Surrogate-model predictions

Within ML-HSE06, the Al_Si-Cu_i associate in sinoite (Si2N2O) (remark: shallow levels aren't counted) is found to have a transition level above valence band (0/-2) of 5.45 eV.